Rough figures, taken from calculations and perturbed at random.

Checked the approximate r²SCAN binding energy (Al_{Zn}• + Sn_{In}• -> (Al_{Zn}–Sn_{In})••, > 0 is attractive) for tin at the indium position paired with aluminum at the zinc position in InGaZnO4 (P2/m, alloy in an ordered configuration) and got about -0.3 eV.
For the binding energy (Fe_{Ga}× + Sc_{Ga}× -> (Fe_{Ga}–Sc_{Ga})×, > 0 is attractive) of scandium at the gallium position paired with iron at the gallium position in wurtzite GaN (P63mc), approximate HSE06 yields about -0.06 eV.
Using approximate HSE06, we find that the binding energy (Ag_{Zn}′ + Zn_{i}•• -> (Ag_{Zn}–Zn_{i})•, > 0 is attractive) for a zinc interstitial paired with silver at the zinc position in B4 ZnO is 1.8 eV.
Using approximate HSE06, we find that the binding energy (Sc_{Al}× + V_{Al}′ -> (Sc_{Al}–V_{Al})′, > 0 is attractive) for Sc on Al's site next to a vacancy of Al in wurtzite AlN (P63mc) (remark: Sc_Al–v_Al can rearrange into a lower defect; v_Al can rearrange into a lower defect) is about 0.14 eV.
Estimated binding energy (C_{O}•••••• + La_{Al}× -> (C_{O}–La_{Al})••••••, > 0 is attractive) for lanthanum at the aluminum position paired with carbon at the oxygen position in alpha-Al2O3 (remark: C_O–La_Al(+6) may not be converged; the host may rearrange around C_O–La_Al(+6); C_O(+6) may not be converged) (approximate r²SCAN): about 2.89 eV.
In approximate r²SCAN, the binding energy (Al_{C}× + Si_{C}× -> (Al_{C}–Si_{C})×, > 0 is attractive) associated with substitutional silicon paired with substitutional aluminum in C (Fd-3m) is -1.28 eV.
System: fluorine at the oxygen position paired with carbon at the oxygen position in polar orthorhombic HfO2 (Pca21); functional: approximate HSE06; binding energy (Fermi energy at mid-gap, > 0 is attractive): about 0.2 eV.
The binding energy (F_{O}• + V_{O}• -> (F_{O}–V_{O})••, > 0 is attractive) for a vacancy on the oxygen sublattice paired with fluorine at the oxygen position in rhombohedral LaAlO3 (R-3c), according to approximate r²SCAN, is about -0.35 eV.
The binding energy (Al_{Hf}′ + F_{O}• -> (Al_{Hf}–F_{O})×, > 0 is attractive) obtained with approximate PBE0 for fluorine at the oxygen position paired with aluminum at the hafnium position in baddeleyite-type HfO2 is 0.8 eV.
The approximate HSE06 value of the binding energy (Ag_{Cd}′ + V_{Cd}′′ -> (Ag_{Cd}–V_{Cd})′′′, > 0 is attractive) for a vacancy on the cadmium sublattice paired with silver at the cadmium position in zinc-blende CdTe (F-43m) (remark: Ag_Cd–v_Cd(-3) is lower with its parts further apart; Ag_Cd–v_Cd can rearrange into a lower defect) is about -0.5 eV.
The approximate HSE06 result for the binding energy (Fermi energy at the conduction band edge, > 0 is attractive) of sulfur at the carbon position paired with arsenic at the silicon position in 4H-SiC (P63mc) is about 1.41 eV.
Density functional theory with approximate HSE06 puts the binding energy (Fermi energy at mid-gap, > 0 is attractive) for oxygen at the arsenic position paired with nitrogen at the arsenic position in zinc-blende GaAs (F-43m) at about 0.36 eV.
The table lists the approximate PBE0 binding energy (Mg_{B}× + H_{i}• -> (Mg_{B}–H_{i})•, > 0 is attractive) for hydrogen in an interstitial position paired with magnesium at the boron position in zinc-blende BN as about 1.2 eV.
Approximate HSE06 predicts the binding energy (Fermi energy at mid-gap, > 0 is attractive) for magnesium at the gallium position paired with chlorine at the oxygen position in beta-Ga2O3 to be about 0.63 eV.
Going by approximate PBE0, the binding energy (Si_{Zr}• + Ti_{Zr}•• -> (Si_{Zr}–Ti_{Zr})•••, > 0 is attractive) for titanium at the zirconium position paired with silicon at the zirconium position in monoclinic ZrO2 (remark: the host may rearrange around Si_Zr–Ti_Zr(+3); the host may rearrange around Ti_Zr(+2)) should be about 0.1 eV.
